Surrogate-model predictions

polar orthorhombic HfO2 (space group Pca2_1), H at an interstitial site next to Ni at an interstitial site; ML-predicted HSE06 (remark: shallow levels aren't counted); (-/+) charge transition level above the VBM: 3.96 eV
monoclinic Ga2O3, Lu dopant on a Ga site next to Cu at an interstitial site; estimated HSE06 (remark: shallow levels aren't counted); (+/2+) charge transition level above the VBM: 1.84 eV
3C-SiC (space group F-43m), B on Si's site next to interstitial F; estimated HSE06 (remark: shallow levels aren't counted); (0/+) charge transition level above the VBM: 0.1 eV
MgO (space group Fm-3m), Al on Mg's site next to Te on O's site; ML-predicted HSE06 (remark: shallow levels aren't counted); (3+/5+) charge transition level above the VBM: 0.14 eV
GaN, Nb dopant on a Ga site next to a Nb dopant on a Ga site; ML-estimated HSE06 (remark: shallow levels aren't counted); (3+/4+) charge transition level above the VBM: 1.09 eV
c-BN, In dopant on a B site next to Mn at an interstitial site; ML-HSE06 (remark: shallow levels aren't counted); (2+/3+) charge transition level above the VBM: 0.49 eV
α-Al2O3 (space group R-3c), N on O's site next to W on Al's site; surrogate HSE06 (remark: shallow levels aren't counted); (2-/-) charge transition level above the VBM: 7.2 eV
zinc-blende BAs, C dopant on an As site next to a F dopant on an As site; ML-estimated HSE06 (remark: shallow levels aren't counted); (-/0) charge transition level above the VBM: 1.25 eV
HfZrO4 (space group Pc), N on O's site next to interstitial N, an ordered alloy; estimated HSE06 (remark: shallow levels aren't counted); (2-/0) charge transition level above the VBM: 3.13 eV
anatase TiO2 (space group I4_1/amd), Ta dopant on a Ti site next to Ni at an interstitial site; estimated HSE06 (remark: shallow levels aren't counted); (+/2+) charge transition level above the VBM: 3.15 eV
AlN, P dopant on a N site next to a Ti dopant on an Al site; ML-estimated HSE06 (remark: shallow levels aren't counted); (2+/3+) charge transition level above the VBM: 0.07 eV
low quartz (SiO2), Ga dopant on a Si site next to a Sc dopant on a Si site; estimated HSE06 (remark: shallow levels aren't counted); (-/0) charge transition level above the VBM: 1.52 eV
ZnSe, In dopant on a Zn site next to Na at an interstitial site; surrogate HSE06 (remark: shallow levels aren't counted); (0/2+) charge transition level above the VBM: 2.3 eV
bixbyite In2O3, Te dopant on an O site next to Fe at an interstitial site; surrogate HSE06 (remark: shallow levels aren't counted); (0/+) charge transition level above the VBM: 2.52 eV
GaSb, Zr dopant on a Ga site next to a missing Ga atom; ML-HSE06 (remark: shallow levels aren't counted); (-/0) charge transition level above the VBM: 0.11 eV
AlAs, missing As atom next to F at an interstitial site; surrogate HSE06 (remark: shallow levels aren't counted); (0/2+) charge transition level above the VBM: 0.67 eV